Surrogate-model predictions

According to ML-r2SCAN+rVV10, YZn(110) covered by LaPb3(100) has a work of separation W_sep of 1.91 J/m2. At the ML-r2SCAN+rVV10 level, BaWO4(112) covered by NiMnSb(111) (remark: this method failed a lab check: work of separation) shows a work of separation W_sep of 1.28 J/m2.